Surrogate-model predictions for possibly hypothetical materials (not first-principles results).

- ErSbTe₃ (space group R3m, No. 160), Bᵢ: an ML model of the study of a defect (r2SCAN+rVV10, against HSE06's band edges) (remark: further charges may be stable) defect's formation energy in mid-gap, under the growth that favours it 2.97 eV